Pnma Ni2Ge(101) on P63mc ZnS(0001)A [4H polytype] by ML-r²SCAN+rVV10 with HSE06 band edges (remark: this method failed a lab check) → Schottky barrier height for electrons 1.85 eV
V₂B₃(010)/rhombohedral InSe(0001) interface, fit 2 by ML-r²SCAN+rVV10 with HSE06 band edges (remark: this method failed a lab check) → Schottky barrier height for electrons 0.42 eV
Tl(10-10)/Ba₂ZnAs₂(010) interface by ML-r²SCAN+rVV10 with HSE06 band edges (remark: this method failed a lab check) → Schottky barrier height for electrons 0.45 eV
Pm-3m YPd3(110) on P3121 BaZnO2(10-10) by ML-r²SCAN+rVV10 with HSE06 band edges (remark: this method failed a lab check) → Schottky barrier height for electrons 1.05 eV
Ta₃AlC₂(0001)/Cu₂SiS₃(010) interface, fit 2 by ML-r²SCAN+rVV10 with HSE06 band edges (remark: this method failed a lab check) → Schottky barrier height for electrons 1.11 eV
I4/mcm W5Si3(101) on P4/nmm NdOCl(001) by ML-r²SCAN+rVV10 with HSE06 band edges (remark: this method failed a lab check; 4f levels left out) → Schottky barrier height for electrons 1.88 eV
I4/mcm Ni2B(101) on Amm2 La4O4Se3(110) by ML-r²SCAN+rVV10 with HSE06 band edges (remark: this method failed a lab check) → Schottky barrier height for electrons 0.87 eV
IrGe(001)/Mg₃Nb₆O₁₁(11-20) interface by ML-r²SCAN+rVV10 with HSE06 band edges (remark: this method failed a lab check) → Schottky barrier height for electrons 0.64 eV
Pm-3m SrMg(111) on P6322 SrTa4O11(11-20) by ML-r²SCAN+rVV10 with HSE06 band edges (remark: this method failed a lab check) → Schottky barrier height for electrons 0.51 eV
TaC(100)/CdTe(100) interface by ML-r²SCAN+rVV10 with HSE06 band edges (remark: this method failed a lab check) → Schottky barrier height for electrons 0.27 eV
Im-3m Li(100) on P-3m1 CaI2(0001) by ML-r²SCAN+rVV10 with HSE06 band edges (remark: this method failed a lab check) → Schottky barrier height for electrons 0.29 eV
Ir₃Ge₇(110)/BaHfN₂(001) interface by ML-r²SCAN+rVV10 with HSE06 band edges (remark: this method failed a lab check) → Schottky barrier height for electrons 0.89 eV